# A fitted model's guesses

| Crystal | Symmetry | Method | r²SCAN energy gap without spin-orbit interaction [eV] |
|---|---|---|---|
| C28H38Br2Cu2N2P2PtAs2 | P-1, #2 | ML-r2SCAN | 2.40 |
| TlRbO2 | P3m1, #156 | ML-r2SCAN | 1.10 |
| TlNaGeSeS2 | C2/m, #12 | ML-r2SCAN | 1.86 |
| CsTaSBr4 | C2 | ML-r2SCAN | 2.42 |